# Machine-learning estimates for known or invented materials (not simulated directly)

Crystal & Symmetry & System & Functional & Remark & Result \\
\hline
Hg$_2$CdTe$_3$ & Cc, No. 9 & S$_{i}$ & an ML model of the study of a defect (r2SCAN+rVV10, against HSE06's band edges) & further charges may be stable & ΔE$_f$ of the defect at midgap under optimal growth conditions for its formation 1.56 eV \\
La6Ga4Ge10Ir11 & P-3m1 & - & ML-r²SCAN & - & formation enthalpy -0.80 eV atom⁻¹ \\